Estimated by a model fitted to DFT

Q: What does ML-estimated r2SCAN+rVV10 give for β-DyH2(111) grown on cubic ZnS(111)B (remark: this method failed a lab check: work of separation)?
A: The work of separation per unit area is 1.54 J m-2.

Task: estimate the ML-estimated r2SCAN+rVV10 result for a film of CuZn(110) on LiAlO2(100) (remark: this method failed a lab check: a work of adhesion's change between two substrates).
Answer: interface separation energy 0.52 J m-2

Task: estimate the ML-estimated r2SCAN+rVV10 result for tetragonal Mo5Si3(101) grown on rhombohedral LaAlO3(0001) (remark: this method failed a lab check: work of separation).
Answer: work of separation per unit area 1.67 J m-2

Q: What does ML-estimated r2SCAN+rVV10 give for cubic LaRu2(110) grown on tetragonal CuGaS2(110) (remark: this method failed a lab check: work of separation)?
A: The work of separation per unit area is 2.26 J m-2.